These calculated values have been blurred a little, so none is exact

According to approximate HSE06 hybrid DFT, Al on Zr's site next to Ge on Zr's site in monoclinic ZrO2 (space group P21/c) has a transition level below conduction band (-1/-3) of 0.6 eV.

At the approximate HSE06 hybrid DFT level, Ge on Al's site next to Ti on Al's site in α-Al2O3 (space group R-3c) shows a transition level below conduction band (+1/-1) of 1.76 eV.

According to approximate HSE06 hybrid DFT, the N_O–N_O center in argutite (germanium oxide) has a transition level below conduction band (+2/0) of 2.27 eV.

At the approximate HSE06 hybrid DFT level, the point defect N_O in o-hafnium dioxide (space group Pca2₁) shows a transition level below conduction band (+3/+2) of 4.66 eV.

At the approximate HSE06 hybrid DFT level, the Mg_B–B_N center in h-boron nitride (remark: B_N–Mg_B(+3) may not be converged) shows a transition level below conduction band (+3/+2) of 4.41 eV.

According to approximate HSE06 hybrid DFT, As on N's site next to Zn on Ga's site in wurtzite GaN (space group P63mc) (remark: As_N–Zn_Ga can rearrange into a lower defect) has a transition level below conduction band (0/-1) of 1.67 eV.